Task: estimate the ML-r2SCAN+rVV10 result for glassy In0.54Si0.41Zr0.05O1.483N0.165 (remark: a learned potential made the glass).
Answer: mass per unit volume 5.04 g/cm3

Q: What does ML-r2SCAN+rVV10 give for amorphous Sn47W19Al17Zn17 oxide (remark: a learned potential made the glass)?
A: The mass per unit volume is 6.09 g/cm3.

Task: estimate the ML-r2SCAN+rVV10 result for amorphous Hf69Mg15Lu16 oxide (remark: a learned potential made the glass).
Answer: mass per unit volume 8.83 g/cm3

Task: estimate the ML-DFT (r2SCAN) result for melt-quenched amorphous Mn57Co31B12 (at.%) (remark: a learned potential made the glass).
Answer: mass per unit volume 6.87 g/cm3

Task: estimate the ML-r2SCAN+rVV10 result for glassy (ZnO)0.701(B2O3)0.195(P2O5)0.104 (remark: a learned potential made the glass).
Answer: mass per unit volume 3.92 g/cm3

Q: What does ML-r2SCAN+rVV10 give for glassy (MgO)0.36(ZnO)0.292(Al2O3)0.124(SnO2)0.225 (remark: a learned potential made the glass)?
A: The mass per unit volume is 4.62 g/cm3.

Task: estimate the ML-r2SCAN+rVV10 result for amorphous Sn35Ge34C24La7 oxide (remark: a learned potential made the glass).
Answer: mass per unit volume 4.89 g/cm3

Q: What does ML-r2SCAN+rVV10 give for glassy (In2O3)0.39(Ga2O3)0.31(B2O3)0.3 (remark: a learned potential made the glass)?
A: The mass per unit volume is 5.20 g/cm3.